Estimated by a model fitted to DFT

{"formula": "MoSi2-type TaNi2(110) on a cubic YMg(110) substrate", "xc": "ML-r2SCAN+rVV10", "work of separation [J/m²]": 3.12}
{"formula": "bcc V(110) on a hexagonal ZnO(10-10) substrate", "xc": "ML-r2SCAN+rVV10", "remark": "this method failed a lab check: work of separation", "work of separation [J/m²]": 3.01}
{"formula": "zinc-blende BeTe(111)B on a β-PbF2(111) substrate", "xc": "ML-r2SCAN+rVV10", "work of separation [J/m²]": 0.69}
{"formula": "Al(111) on a VC(001) substrate", "xc": "ML-r2SCAN+rVV10", "remark": "this method has passed no lab check, and failed one on pairs that react", "work of separation [J/m²]": 1.79}
{"formula": "rock-salt GdSb(100) on a tetragonal Ni3P(100) substrate", "xc": "ML-r2SCAN+rVV10", "work of separation [J/m²]": 2.28}
{"formula": "Ti(0001) on a LaAlO3(10−14) substrate", "xc": "ML-r2SCAN+rVV10", "remark": "this method failed a lab check: a work of adhesion's change between two substrates", "work of separation [J/m²]": 2.56}
{"formula": "P42/nmc HfO2(001) on P21 HfZrO4(001) [ferroelectric hafnia (100)]", "xc": "ML-r2SCAN+rVV10", "work of separation [J/m²]": 3.55}
{"formula": "η′-Cu6Sn5(001) on a cubic ScNiSb(110) substrate", "xc": "ML-r2SCAN+rVV10", "remark": "this method failed a lab check: work of separation", "work of separation [J/m²]": 1.9}
{"formula": "Pmn21 WTe2(001) on P21/m V2O5(001)", "xc": "ML-r2SCAN+rVV10", "remark": "this method failed a lab check: work of separation", "work of separation [J/m²]": 0.34}
{"formula": "hexagonal MoTe2(0001) on a rhombohedral Bi2Se3(0001) substrate", "xc": "ML-r2SCAN+rVV10", "work of separation [J/m²]": 0.26}
{"formula": "rhombohedral KDyS2(10-14) on a cubic CsF(110) substrate", "xc": "ML-r2SCAN+rVV10", "work of separation [J/m²]": 0.54}
{"formula": "cubic Yb(110) on a hexagonal Ti5Si3(10-11) substrate", "xc": "ML-r2SCAN+rVV10", "work of separation [J/m²]": 2.05}
{"formula": "L10 MnPt(001) on a bcc Mo(110) substrate", "xc": "ML-r2SCAN+rVV10", "work of separation [J/m²]": 4.47}
{"formula": "P63/m Nb3S4(10-10) on Fm-3m HgPo(100)", "xc": "ML-r2SCAN+rVV10", "work of separation [J/m²]": 1.42}
{"formula": "C15 HfMo2(100) on a tetragonal Si3Ge(110) [diamond structure (100)] substrate", "xc": "ML-r2SCAN+rVV10", "remark": "this method failed a lab check: work of separation", "work of separation [J/m²]": 5.16}
{"formula": "I4/mmm MoSi2(110) on P63/mmc Be(0001)", "xc": "ML-r2SCAN+rVV10", "work of separation [J/m²]": 3.03}
{"formula": "hexagonal Ti2InN(0001) on a trigonal Ti3O(10-11) substrate", "xc": "ML-r2SCAN+rVV10", "work of separation [J/m²]": 3.86}
{"formula": "tetragonal Ti2N(110) on a cubic NiMnSb(111) substrate", "xc": "ML-r2SCAN+rVV10", "work of separation [J/m²]": 3.6}
{"formula": "Fm-3m ZrB12(111) on F-43m ZnTe(111)A", "xc": "ML-r2SCAN+rVV10", "remark": "this method failed a lab check: work of separation", "work of separation [J/m²]": 1.15}
{"formula": "CaCu5-type YCo5(11-21) on a hexagonal ZrNi3(0001) substrate", "xc": "ML-r2SCAN+rVV10", "work of separation [J/m²]": 3.94}
{"formula": "Pm-3m TmAu(100) on Pm-3m ErMg(100)", "xc": "ML-r2SCAN+rVV10", "work of separation [J/m²]": 2.81}
{"formula": "hexagonal NbAu2(11-20) on a cubic K2SiF6(110) substrate", "xc": "ML-r2SCAN+rVV10", "remark": "this method failed a lab check: work of separation", "work of separation [J/m²]": 0.87}
{"formula": "Sr(111) on a C-terminated Ti3AlC(111) substrate", "xc": "ML-r2SCAN+rVV10", "remark": "this method has passed no lab check, and failed one on pairs that react", "work of separation [J/m²]": 2.16}
{"formula": "Cmcm SrSn(010) on Pm-3m SrHg(110)", "xc": "ML-r2SCAN+rVV10", "work of separation [J/m²]": 0.76}
{"formula": "P6/mmm YCu5(10-10) on Pm-3m PrHg(100)", "xc": "ML-r2SCAN+rVV10", "work of separation [J/m²]": 2.44}
{"formula": "cubic ScSe(100) on a monoclinic TiO(201) substrate", "xc": "ML-r2SCAN+rVV10", "work of separation [J/m²]": 1.31}
{"formula": "fcc Cu(111) on a rhombohedral SrCN2(01-12) substrate", "xc": "ML-r2SCAN+rVV10", "remark": "this method failed a lab check: work of separation", "work of separation [J/m²]": 0.85}
{"formula": "Sb(0001) on a tungsten carbide-structured TaN(10−10) substrate", "xc": "ML-r2SCAN+rVV10", "remark": "this method has passed no lab check, and failed one on pairs that react", "work of separation [J/m²]": 0.51}
{"formula": "tetragonal MnO2(100) on a cuprite Cu2O(110) substrate", "xc": "ML-r2SCAN+rVV10", "work of separation [J/m²]": 1.47}
{"formula": "orthorhombic AgCuS(010) on a cubic CdF2(110) substrate", "xc": "ML-r2SCAN+rVV10", "work of separation [J/m²]": 0.63}
{"formula": "TiN(001) on a NbO(110) substrate", "xc": "ML-r2SCAN+rVV10", "remark": "this method has passed no lab check, and failed one on pairs that react", "work of separation [J/m²]": 2.41}
{"formula": "bcc Cr(111) on a L12 ScRh3(111) substrate", "xc": "ML-r2SCAN+rVV10", "work of separation [J/m²]": 4.02}